Surrogate-model predictions

compound; system; method; remark; result
monoclinic HfO2; nearest-neighbor pair of a H_i interstitial and a Cr atom at an interstitial site; estimated HSE06; shallow levels aren't counted; transition level below conduction band (+3/+2) 3.04 eV
diamond; Y_C-Be_i complex; ML-predicted HSE06; shallow levels aren't counted; energy of the +1/0 transition below the conduction band bottom 3.26 eV